Approximate values from a learned model

ML-r2SCAN run on crystalline Au3PtC4 in contact with a-Al2O3, with 7 O/nm² at the interface (remark: a learned potential made the glass; this method failed a lab check) finished: effective work function = 5.50 eV
ML-r2SCAN run on largely disordered Ti3Tl on amorphous Al2O3 (remark: a learned potential made the glass; this method failed a lab check) finished: effective work function = 3.74 eV
ML-r2SCAN run on crystalline Al3Nb on amorphous Al2O3 with 4.5 O/nm² between them (remark: a learned potential made the glass; this method failed a lab check) finished: effective work function = 3.66 eV
ML-r2SCAN run on Ni3Bi in contact with a-ZrO2 (remark: a learned potential made the glass; this method failed a lab check) finished: effective work function = 4.24 eV
ML-r2SCAN run on crystalline W3Zr on amorphous ZrO2 with 2 O/nm² between them (remark: a learned potential made the glass; this method failed a lab check) finished: effective work function = 3.82 eV
ML-r2SCAN run on WZn on amorphous ZrO2 (remark: a learned potential made the glass; this method failed a lab check) finished: effective work function = 3.95 eV
ML-r2SCAN run on crystalline Ti3OsN4 on amorphous HfO2 (remark: a learned potential made the glass; this method failed a lab check) finished: effective work function = 3.83 eV
ML-r2SCAN run on crystalline ZrAlN2 in contact with a-Al2O3, with 4.5 O/nm² at the interface (remark: a learned potential made the glass; this method failed a lab check) finished: effective work function = 3.78 eV
ML-r2SCAN run on crystalline AlSiN2 in contact with a-HfO2 (remark: a learned potential made the glass; this method failed a lab check) finished: effective work function = 3.69 eV
ML-r2SCAN run on crystalline Hf3ZrN4 on amorphous HfO2 with 2 O/nm² between them (remark: a learned potential made the glass; this method failed a lab check) finished: effective work function = 3.62 eV
ML-r2SCAN run on Sn3Cr on amorphous SiO2 (remark: a learned potential made the glass; this method failed a lab check) finished: effective work function = 4.17 eV
ML-r2SCAN run on largely disordered Zn3Ir in contact with a-HfO2, with 7 O/nm² at the interface (remark: a learned potential made the glass; this method failed a lab check) finished: effective work function = 4.81 eV